Estimates, from a fitted model

Columns: ML-estimated ΔH_f [eV per atom]; ML-estimated highest Γ-point phonon frequency [cm⁻¹]; ML-estimated θ_D [K]; ML-estimated thermal conductivity κ [W/(m K)]
tetragonal AlFO [P4/nmm] = -3.72, 799, 820, 23.5
strontium nickel oxide Sr3NiO4 = -2.57, 555, 390, 3.11
cobalt lithium oxide CoLi2O2 = -1.77, 710, 520, 4.85
CuSbI3Cl2 = -0.52, 252, 130, 0.475
rubidium praseodymium yttrium fluoride Rb10PrY3F22 = -3.59, 453, 240, 1.18
hafnium germanide Hf5Ge6 = -0.70, 249, 310, 7.3
RuVO4 = -1.78, 804, 530, 7.8
Pd7Rh = 0.01, 221, 290, 60
MgH2WO5 [C2/c] = -2.04, 2471, 370, 2.42
CoGa2 [P6422] = -0.25, 279, 400, 30.0
Ba7P11 = -1.06, 433, 240, 1.34
Na3Ir11 intermetallic = 0.01, 246, 290, 29.9
ClGdO6Sb2Sr2 = -2.61, 703, 280, 1.30
hexagonal CoBr3 (cobalt(III) bromide) [P63/m] = -0.59, 279, 140, 1.30
orthorhombic gadolinium europium cobalt oxide Gd0.95Eu0.05CoO2.968 [Pnma] = -2.60, 669, 470, 4.63
AsO7TbW = -2.45, 1015, 350, 2.55
HgH2 = 0.26, 1646, 130, 2.90
Al2F2O4Ti = -3.51, 865, 730, 6.4
NaCd intermetallic = -0.09, 160, 170, 38.5
Rb4Mg3MnBr12 = -1.85, 262, 160, 0.67
Cs2O5 = -0.85, 1222, 140, 0.82
NiC2 = 0.33, 1065, 630, 37.1
ordered Si0.5Ge0.5S2 = -0.65, 538, 290, 3.63
CaPt3 intermetallic = -0.68, 206, 260, 34.4
cesium silver gold bromide Cs2AgAuBr6 = -1.05, 222, 120, 0.477
Na3V5O14 = -2.39, 981, 420, 2.79
I6SeSn4 = -0.46, 142, 130, 0.437
TiV2 intermetallic = -0.04, 299, 290, 16.1
C4N3 = 0.47, 2046, 490, 44.2
magnesium gadolinium manganese sulfide MgGd2MnS6 = -1.76, 383, 290, 1.16
HgTb2 intermetallic = -0.45, 114, 170, 8.9
nickel oxide Ni2O = -0.62, 471, 390, 23.9